Mg2O(CN2) (space group P-4m2)
functional: ML-r²SCAN
electronic permittivity by r2SCAN: 2.95

Sr2CdAs2 (space group Cmc21)
functional: ML-r²SCAN
electronic permittivity: 8.9

SrMg2Bi2As4 (space group P4/m)
functional: ML-r²SCAN
electronic permittivity by r2SCAN: 11.9

Rb2HgSe2 (space group Pbam)
functional: ML-HSE06
electronic permittivity: 3.80

Ca7CdGe16O40 (space group Cm)
functional: ML-r²SCAN
electronic permittivity by r2SCAN: 3.55

Ca3HfSi2O9 (space group P21/c)
functional: ML-HSE06
electronic permittivity: 2.98

Cs2ZnSnTe4 (space group I-4)
functional: ML-r²SCAN
electronic permittivity by r2SCAN: 6.04

Sr7SbAsS7 (space group R3)
functional: ML-r2SCANh
electronic permittivity: 5.19

Y3Ta3Ti2Tl16O24 (space group R3)
functional: ML-HSE06
electronic permittivity: 5.26

Na8Li(GeN2)3(N3)3 (space group P4/mmm)
functional: ML-r²SCAN
electronic permittivity: 3.30

Ba4Cu2Mo5P4O28 (space group C2/m)
functional: ML-r2SCAN and HSE06
electronic permittivity: 3.80

Bi2ZrO5 (space group Cmc21)
functional: ML-r²SCAN
electronic permittivity by r2SCAN: 5.04

MgSnAs2 (space group I-42d)
functional: ML-r2SCANh
electronic permittivity: 9.1

La2SnF8 (space group P-1)
functional: ML-r²SCAN
electronic permittivity: 2.94

BaCaFe(PO4)2 (space group P-1)
functional: ML-r2SCAN+U and HSE06
electronic permittivity: 2.85

Gd2CaRuO6 (space group P21/c)
functional: ML-r2SCAN and HSE06
electronic permittivity: 4.59

Mg2Pd3O8 (space group C2/m)
functional: ML-HSE06
electronic permittivity: 5.83

RbPrCl4 (space group Pnma)
functional: ML-r²SCAN
electronic permittivity: 3.00

Sr3Se2S (space group Cccm)
functional: ML-HSE06
electronic permittivity: 4.49

CeDyMnTeS3 (space group P-1)
functional: ML-r²SCAN
electronic permittivity: 7.14

ordered TiZnCu2Te3.5Se0.5 (space group Pmn21)
functional: ML-r²SCAN
electronic permittivity by r2SCAN: 11.9

ordered Cs0.5Na0.5H (space group P4/nmm)
functional: ML-HSE06
electronic permittivity: 2.87

SrGe2O5 (space group Cmce)
functional: ML-r²SCAN
electronic permittivity: 3.62

Ag2PbGeSe4 (space group Ama2)
functional: ML-HSE06
electronic permittivity: 8.7